Estimates, from a fitted model

For each compound: ML-estimated longitudinal sound velocity [km·s⁻¹]; ML-estimated bulk modulus [GPa]
Ni2PdO4 (Imma) | 6.3, 167
CuGeS2Se2Tl2 | 2.85, 33.8
Co2GeMoWO10 | 5.5, 124
Co0.94Pt0.06 (Im-3m) | 5.5, 191
Cr0.2LaV0.8Sb3 | 3.90, 80
Rh3.3Ir0.7Pb5 | 3.47, 106
Cu0.14Ag0.86InTe2 | 3.22, 36.2
CaMn1.2Fe0.8As2 | 4.51, 54
Cu0.42Ag0.58InTe2 | 3.34, 37.7
F2 | 2.49, 4.01
K8Zn15.65Cu2.35Sb28 | 3.40, 38.2
Al0.24In0.76P | 5.3, 74
Fe4O12Ti3 | 8.2, 194
F6Se (Pnma) | 2.26, 7.1
Sb0.9As1.1 | 3.61, 45.2
GaMo2N | 6.3, 215
Ni2P2Pr | 5.7, 116
Na3OPSe3 | 3.30, 23.4
Fe2LaP10 | 7.4, 120
AlRbSe2 | 2.84, 19.1
CaTeH4S6 | 3.61, 20.4
RbNbSe2 | 4.31, 65
CrMg2PS6 | 5.1, 39.5
Ga2O9Pt3 | 5.8, 220
As2Pt2TiZn | 4.36, 142
CrHfSn | 4.25, 116
AgTl1.88Rb0.12I3 | 2.10, 18.3
Mn0.99Ni1.01P2S6 | 4.34, 32.1
CPtTi2 | 5.9, 215
Ni2P2SrTi | 5.8, 98
F7FeHNa3 | 4.87, 38.8
Mg2Si0.1794Ni0.2106Sn0.6Bi0.01 (Fm-3m) | 5.1, 52